Output of a DFT surrogate (not first-principles results)

At the ML-r2SCAN+rVV10 level, tetragonal CdAg2GeS4 (space group I-42m, No. 121) (temperature: 300 K) shows a thermal diffusivity due to phonons of 0.4 mm²/s.

At the ML-r²SCAN level, BePbN2 (space group Pna21) (at 300 K) shows a thermal diffusivity due to phonons of 4 mm²/s.

At the ML-r²SCAN level, tetragonal Cu3GdO3 (space group P-4, No. 81) (temperature: 300 K) shows a thermal diffusivity due to phonons of 0.8 mm²/s.

At the ML-r²SCAN level, orthorhombic Mg2KClO6 (space group Immm, No. 71) (temperature: 300 K) shows a thermal diffusivity due to phonons of 1.8 mm²/s.

According to ML-r²SCAN, tetragonal LiNaTe (space group P4/nmm, No. 129) (temperature: 300 K) has a thermal diffusivity due to phonons of 1.8 mm²/s.

At the ML-r²SCAN level, trigonal Sr3As6O6N8 (space group P-3, No. 147) (temperature: 300 K) shows a thermal diffusivity due to phonons of 0.7 mm²/s.

At the ML-r²SCAN level, monoclinic InNa4SbO6 (space group C2, No. 5) (temperature: 300 K) shows a thermal diffusivity due to phonons of 1.8 mm²/s.

According to ML-r²SCAN, orthorhombic Sn2SrO5 (space group Cmce, No. 64) (temperature: 300 K) has a thermal diffusivity due to phonons of 1.0 mm²/s.

At the ML-r²SCAN level, monoclinic Pr2HfO5 (space group P21/c, No. 14) (temperature: 300 K) shows a thermal diffusivity due to phonons of 1.2 mm²/s.

At the ML-r²SCAN level, cubic Fe7K5O13 (space group F23, No. 196) (temperature: 300 K) shows a thermal diffusivity due to phonons of 0.9 mm²/s.

At the ML-r²SCAN level, monoclinic ZrK3TeAs3 (space group Pm, No. 6) (temperature: 300 K) shows a thermal diffusivity due to phonons of 0.7 mm²/s.

At the ML-r2SCAN+rVV10 level, cubic ordered AlSb0.25As0.75 (space group P-43m, No. 215) (temperature: 300 K) shows a thermal diffusivity due to phonons of 35 mm²/s.